Learned estimates of DFT results:

Task: estimate the ML model of a dielectric-dependent hybrid + spin-orbit coupling result for BiAl0.25Y0.75O3/LaGa0.25Sc0.75O3 on KTaO3(001) (remark: this method failed a lab check).
Answer: electron barrier from the first layer into the second 1.84 eV

Task: estimate the ML model of a dielectric-dependent hybrid + spin-orbit coupling result for AgNbO3/NaNb0.75Sb0.25O3 on SrTiO3(001) (remark: this method failed a lab check).
Answer: electron barrier from the first layer into the second 0.43 eV

Task: estimate the ML model of a dielectric-dependent hybrid + spin-orbit coupling result for the SrZrxSn1−xO3 (x = 0.25)/SrSnO3 heterojunction grown on SrSnO3(001) (remark: this method failed a lab check).
Answer: electron barrier from the first layer into the second -1.15 eV

Task: estimate the ML model of a dielectric-dependent hybrid + spin-orbit coupling result for the CaTiO3/BaTiO3 heterojunction grown on SrTiO3(001) (remark: this method failed a lab check).
Answer: electron barrier from the first layer into the second -0.35 eV

Task: estimate the ML model of a dielectric-dependent hybrid + spin-orbit coupling result for the AgNbO3/PbHfO3 heterojunction grown on Ba0.5Sr0.5TiO3(001) (remark: this method failed a lab check).
Answer: electron barrier from the first layer into the second 0.84 eV

Q: What does an ML model of a dielectric-dependent hybrid + spin-orbit coupling give for the LaxBi1−xScO3 (x = 0.5)/KTaxSb1−xO3 (x = 0.5) heterojunction grown on GdScO3(001) (remark: this method failed a lab check)?
A: The electron barrier from the first layer into the second is -0.11 eV.

Task: estimate the ML model of a dielectric-dependent hybrid + spin-orbit coupling result for β-Al0.25In0.25Ga1.5O3/β-AlGaO3 on β-Al0.25Ga1.75O3(010) (remark: this method failed a lab check).
Answer: electron barrier from the first layer into the second 1.13 eV

Q: What does an ML model of a dielectric-dependent hybrid + spin-orbit coupling give for the PbSnO3/KTaO3 heterojunction grown on SrTiO3(001) (remark: this method failed a lab check)?
A: The electron barrier from the first layer into the second is -0.09 eV.

Q: What does an ML model of a dielectric-dependent hybrid + spin-orbit coupling give for the YxBi1−xScO3 (x = 0.5)/KTaO3 heterojunction grown on NaTaO3(001) (remark: this method failed a lab check)?
A: The electron barrier from the first layer into the second is -1.54 eV.

Task: estimate the ML model of a dielectric-dependent hybrid + spin-orbit coupling result for the β-Al1.25In0.5Ga0.25O3/β-(AlxGa1−x)2O3 (x = 0.75) heterojunction grown on β-Al0.75In0.25GaO3(001) (remark: this method failed a lab check).
Answer: electron barrier from the first layer into the second 0.80 eV

Task: estimate the ML model of a dielectric-dependent hybrid + spin-orbit coupling result for the NaTaxSb1−xO3 (x = 0.5)/KxNa1−xNbO3 (x = 0.5) heterojunction grown on LaAl0.25Y0.75O3(001) (remark: this method failed a lab check).
Answer: electron barrier from the first layer into the second -1.12 eV

Q: What does an ML model of a dielectric-dependent hybrid + spin-orbit coupling give for PbTiO3/BaTiO3 on KTa0.25Nb0.75O3(001) (remark: this method failed a lab check)?
A: The electron barrier from the first layer into the second is -0.05 eV.